Rough figures, taken from calculations and perturbed at random

At the approximate HSE06 level, Sn substituting for Hf paired with W at a Hf site in monoclinic HfO2 (P21/c) shows a binding energy of the complex formed via Sn_Hf(-2) + W_Hf(0) → Sn_Hf–W_Hf(-2) of 0.17 eV.